Values estimated by a neural network for known or invented materials (not first-principles results)

We ran ML-r2SCAN meta-GGA on Y8GeAs3Te4 (I4/mmm) and found that its ωp is 3.77 eV.
We ran ML-r2SCAN meta-GGA on Ca4Bi2O9 (P-3c1) and found that its average linear thermal expansivity at T = 300 K is 8.3 ppm/°C.
We ran ML-r2SCAN meta-GGA on a (001) slab of RhGaSn (Pnma) and found that its work function Φ is 4.34 eV.
We ran ML-r2SCAN meta-GGA on a (112) slab of Mg5CdS6 (C2/m) and found that its ionization potential (IP) is 5.67 eV.
We ran ML-r²SCAN with HSE06 band edges on the VAu2/GaP (001) interface (remark: this method failed a lab check) and found that its electron injection barrier is 1.27 eV.
When amorphous As19Sb16Si7Te40Se18 is calculated with an ML model of a learned potential, the mass density (ρ) is 5.07 g/cm^3.
When an O-site vacancy in Mg3CaO4 (P-43m) is calculated with ML-HSE06 hybrid DFT (remark: further charges may be stable), the transition level ε(1+/0) measured from the VBM is 3.47 eV.
We ran ML-HSE06+SOC on In0.625Al0.375As0.75P0.25/AlAs1−xPx (x = 0.375), strained to Ge (110) (remark: this method failed a lab check) and found that its conduction-band edge of AlAs0.625P0.375 above that of In0.625Al0.375As0.75P0.25 is 0.03 eV.
When a (11-24) slab of YPO4 (yttrium phosphate) (P6422) (from the bulk band edges) is calculated with ML-r²SCAN+U, the ionization potential (IP) is 8.04 eV.
We ran ML-r2SCAN meta-GGA on a (100) slab of LuThTe2 (C2/c) and found that its work function Φ is 3.09 eV.
We ran ML-r2SCAN meta-GGA on BaSrZnGa (R3m) and found that its average linear thermal expansivity at T = 300 K is 18.8 ppm/°C.
When BaSnO3/BaxPb1−xZrO3 (x = 0.5), strained to SrTiO3 (001) is calculated with an ML model of a dielectric-dependent hybrid+SOC (remark: this method failed a lab check), the valence-band edge of BaSnO3 above that of Ba0.5Pb0.5ZrO3 is -1.40 eV.
We ran ML-r2SCAN meta-GGA on Zr2TiNi2 (Immm) and found that its estimated VBM–CBM gap is 0.00 eV.
When the (102) surface of Ca9La6Zn2Ga3Ag4 (P4/nmm) is calculated with ML-r2SCAN meta-GGA, the work function Φ is 2.90 eV.
When AgGeBO4 (I-4) is calculated with ML-r2SCAN meta-GGA, the electronic dielectric constant is 3.34.
When La2PtGe2Si (Fmmm) is calculated with ML-r2SCAN meta-GGA, the ωp is 2.73 eV.
We ran ML-r2SCAN meta-GGA on the Ir3Lu/ZrO2 interface (remark: a learned potential made the glass; this method failed a lab check) and found that its effective workfunction Φ_eff is 4.14 eV.
We ran ML-r²SCAN+rVV10 on Ba3Ca2Bi3 (P63/mcm) and found that its estimated VBM–CBM gap is 0.00 eV.
When NbPO5 (niobium oxyphosphate) (P21/c) is calculated with ML-r²SCAN+U, the electronic dielectric constant is 3.76.
We ran ML-r2SCAN meta-GGA on dilute-limit Ni incorporation in alpha-chromium and found that its dissolution energy from the elemental solute is 0.53 eV.
We ran ML-r²SCAN+U on Pu7Ti15Cu2O45 (P4/nmm) and found that its formation enthalpy is -3.26 eV atom⁻¹.
We ran an ML model of a dielectric-dependent hybrid+SOC on LaAl0.25Sc0.75O3/SrSnO3 on BiInO3(001) (remark: this method failed a lab check) and found that its valence-band edge of LaAl0.25Sc0.75O3 above that of SrSnO3 is 0.60 eV.
When Sr3Bi2TeO9 (P-3c1) is calculated with ML-r2SCAN meta-GGA, the electronic dielectric constant is 4.62.
We ran ML-r2SCAN meta-GGA on Ca3ScGe3SbO16 (Pbcn) and found that its shear elastic modulus is 47.9 GPa.